Surrogate-model predictions

When Fm-3m DyH2(111) on Cmcm CaPtO3(010) is calculated with ML-estimated r²SCAN+rVV10 (remark: this method failed a lab check: work of separation), the work of separation is 4.17 J/m2.
When the RuB2(110) (ruthenium diboride structure)–Na(110) interface is calculated with ML-estimated r²SCAN+rVV10 (remark: this method has passed no lab check, and failed one on pairs that react), the work of separation is 1.79 J/m2.
When cubic Mo3Si(110)/tetragonal AlGaAs2(100) [zincblende (110)] is calculated with ML-estimated r²SCAN+rVV10 (remark: this method failed a lab check: work of separation), the work of separation is 2.98 J/m2.
We ran ML-estimated r²SCAN+rVV10 on cubic Tl2PtCl6(111)/rhombohedral RbTmS2(0001) and found that its work of separation is 0.45 J/m2.
We ran ML-estimated r²SCAN+rVV10 on the LiTaO3(10−10) (lithium niobate structure)–CoAl(110) interface (remark: this method failed a lab check: a work of adhesion's change between two substrates) and found that its work of separation is 1.35 J/m2.
When hexagonal Hf(0001)/A15 Nb3Te(111) is calculated with ML-estimated r²SCAN+rVV10, the work of separation is 3.68 J/m2.
When tetragonal TiH2(101)/rhombohedral LaAlO3(11-20) is calculated with ML-estimated r²SCAN+rVV10 (remark: this method failed a lab check: work of separation), the work of separation is 1.19 J/m2.
We ran ML-estimated r²SCAN+rVV10 on cubic Ni3Ge(111)/cubic CdSe(100) (remark: this method failed a lab check: work of separation) and found that its work of separation is 1.74 J/m2.